crystal  method  remark  electron barrier height [eV]
Ti3Pd5/c-BN(110) Schottky junction  ML-r²SCAN with HSE06 band edges  this method failed a lab check  3.09
TiC/Si(110) Schottky junction  ML-r²SCAN with HSE06 band edges  this method failed a lab check  0.40
NbIr/α-Ga2O3(0001) Schottky junction  ML-r²SCAN with HSE06 band edges  this method failed a lab check  0.54
Ti2In5 on AlGaAs2(110)  ML-r²SCAN with HSE06 band edges  this method failed a lab check  0.90
Ru2P/Si(110) Schottky junction, with segregated Ba  ML-r²SCAN with HSE06 band edges  this method failed a lab check  0.43
V2C/Si(001) Schottky junction, with segregated Zn  ML-r²SCAN with HSE06 band edges  this method failed a lab check  0.50
ZrSi on AlN(10-10)  ML-r²SCAN with HSE06 band edges  this method failed a lab check  2.47
ScCo on CdTe(001)  ML-r²SCAN with HSE06 band edges  this method failed a lab check  0.24
NiSb/c-BN(001) Schottky junction  ML-r²SCAN with HSE06 band edges  this method failed a lab check  3.32
PdSn4/GaN(10-10) Schottky junction  ML-r²SCAN with HSE06 band edges  this method failed a lab check  1.06
Co/ZnO(10-10) Schottky junction  ML-r²SCAN with HSE06 band edges  this method failed a lab check  0.16
AuGa/AlGaN2(000-1) Schottky junction  ML-r²SCAN with HSE06 band edges  this method failed a lab check  2.07
W5Si3/Si(001) Schottky junction  ML-r²SCAN with HSE06 band edges  this method failed a lab check  0.59
ScAg/InAlAs2(110) Schottky junction  ML-r²SCAN with HSE06 band edges  this method failed a lab check  0.30
IrO2/ZnO(000-1) Schottky junction  ML-r²SCAN with HSE06 band edges  this method failed a lab check  1.14
La3Sn7 on AlSb(110)  ML-r²SCAN with HSE06 band edges  this method failed a lab check  0.90
Hf2Cu/CdTe(110) Schottky junction  ML-r²SCAN with HSE06 band edges  this method failed a lab check  -0.08
CuGa2/Ga2AsP(001) Schottky junction  ML-r²SCAN with HSE06 band edges  this method failed a lab check  1.21
ScPd/CdSe(0001) Schottky junction  ML-r²SCAN with HSE06 band edges  this method failed a lab check  -0.48
Sc3RuC4/AlGaAs2(001) Schottky junction  ML-r²SCAN with HSE06 band edges  this method failed a lab check  0.61
Rh2Si/SiGe(001) Schottky junction  ML-r²SCAN with HSE06 band edges  this method failed a lab check  0.75
TaRh3 on ZnO(10-10)  ML-r²SCAN with HSE06 band edges  this method failed a lab check  -0.09
Sn/SiGe(110) Schottky junction  ML-r²SCAN with HSE06 band edges  this method failed a lab check  0.78
CuSe2 on GaAs(001)  ML-r²SCAN with HSE06 band edges  this method failed a lab check  0.79
Au3Cu/c-BN(110) Schottky junction  ML-r²SCAN with HSE06 band edges  this method failed a lab check  2.47
LaRh3/AlN(000-1) Schottky junction  ML-r²SCAN with HSE06 band edges  this method failed a lab check  3.15
Co/SiGe(110) Schottky junction  ML-r²SCAN with HSE06 band edges  this method failed a lab check  0.71
TaMoN/AlN(10-10) Schottky junction  ML-r²SCAN with HSE06 band edges  this method failed a lab check  2.66
PtSn2/ZnSe(001) Schottky junction  ML-r²SCAN with HSE06 band edges  this method failed a lab check  1.15
AuCu3 on AlGaAs2(110)  ML-r²SCAN with HSE06 band edges  this method failed a lab check  0.99
NiSb/AlGaN2(10-10) Schottky junction  ML-r²SCAN with HSE06 band edges  this method failed a lab check  2.01
NiB/c-BN(110) Schottky junction  ML-r²SCAN with HSE06 band edges  this method failed a lab check  2.91